A fitted model's guesses for real and hypothetical materials (not calculations):

We ran ML-r2SCAN on rhombohedral Am6 O12 W1 in R-3 and found that its N(E_F) is 0.403 per eV per atom. We ran ML-r2SCAN on cubic Ca1 Ir7 in Fm-3m and found that its N(E_F) is 0.77 per eV per atom. When cubic Co1 Ga1 Ir3 Ni2 Ru1 in P23 is calculated with ML-r2SCAN, the N(E_F) is 0.77 per eV per atom. When hexagonal Cr3 Ga4 Ir7 in P6_3/m is calculated with ML-r2SCAN, the N(E_F) is 0.411 per eV per atom. We ran ML-r2SCAN on tetragonal Pt3 Sn1 Sr2 Zn4 in P-4m2 and found that its N(E_F) is 0.361 per eV per atom. We ran ML-r2SCAN on orthorhombic In12 Ir1 Ni1 Sn15 in Pnma and found that its N(E_F) is 0.370 per eV per atom. When monoclinic Cu1 Pd1 Zn4 in C2/m is calculated with ML-r2SCAN, the N(E_F) is 0.259 per eV per atom. We ran ML-r2SCAN on tetragonal Ag1 Ge2 In1 Sr1 in P4/nmm and found that its N(E_F) is 0.253 per eV per atom. When orthorhombic Bi2 Li1 O4 in Pnnm is calculated with ML-r2SCAN, the N(E_F) is 0.222 per eV per atom. When TiIn2Ge in Pc is calculated with ML-r2SCAN, the N(E_F) is 0.442 per eV per atom. When tetragonal Gd1 In5 Mn1 in P4/mmm is calculated with ML-r2SCAN, the N(E_F) is 0.401 per eV per atom. When orthorhombic B4 Mo1 U1 in Pbam is calculated with ML-r2SCAN, the N(E_F) is 0.446 per eV per atom. We ran ML-r2SCAN on orthorhombic B2 Ni1 Te2 in Ibam and found that its N(E_F) is 0.135 per eV per atom. When triclinic Ca13 Fe2 in P-1 is calculated with ML-r2SCAN, the N(E_F) is 0.87 per eV per atom. When tetragonal In3 Mn1 Rh4 in P4/mmm is calculated with ML-r2SCAN, the N(E_F) is 0.201 per eV per atom. When cubic Nb1 Pd2 Sb1 in Fm-3m is calculated with ML-r2SCAN, the N(E_F) is 0.548 per eV per atom. When hexagonal B72 Mg35 Nd1 in P6/mmm is calculated with ML-r2SCAN, the N(E_F) is 0.178 per eV per atom. When orthorhombic Mn1 Sc1 Si2 in Pnma is calculated with ML-r2SCAN, the N(E_F) is 0.406 per eV per atom. We ran ML-r2SCAN+rVV10 on rhombohedral As3 P1 S4 Y8 in R-3m and found that its N(E_F) is 0.308 per eV per atom. We ran ML-r2SCAN on Ag9As2S in P4/mmm and found that its N(E_F) is 0.240 per eV per atom. When orthorhombic Ge4 Mg5 O2 in Cmce is calculated with ML-r2SCAN, the N(E_F) is 0.146 per eV per atom. We ran ML-r2SCAN on orthorhombic Al4 La3 in Immm and found that its N(E_F) is 0.613 per eV per atom. We ran ML-r2SCAN+rVV10 on tetragonal Ag1 Co4 Sb3 Sr2 in P-4m2 and found that its N(E_F) is 0.479 per eV per atom. We ran ML-r2SCAN+U on trigonal Mo1 O9 Sr3 Ta2 in P-3m1 and found that its N(E_F) is 0.131 per eV per atom. We ran ML-r2SCAN on ScTe11 in I41/amd and found that its N(E_F) is 0.347 per eV per atom. We ran ML-r2SCAN on rhombohedral Al3 Cu8 Ge1 Mn4 in R-3m and found that its N(E_F) is 0.299 per eV per atom. We ran ML-r2SCAN+rVV10 on trigonal Ca3 H2 Se1 in P-3m1 and found that its N(E_F) is 0.204 per eV per atom. We ran ML-r2SCAN on monoclinic In2 Pt1 in C2/m and found that its N(E_F) is 0.335 per eV per atom. We ran ML-r2SCAN on tetragonal Hf1 Ni6 Sn1 in P4/mmm and found that its N(E_F) is 0.232 per eV per atom. When tetragonal As1 Ba1 Ni1 P1 V1 in P4/mmm is calculated with ML-r2SCAN, the N(E_F) is 0.410 per eV per atom. When orthorhombic Au1 C11 Cs1 La4 in Cmcm is calculated with ML-r2SCAN, the N(E_F) is 0.274 per eV per atom. When orthorhombic Ag2 Ge5 Pd3 in Ibam is calculated with ML-r2SCAN, the N(E_F) is 0.308 per eV per atom.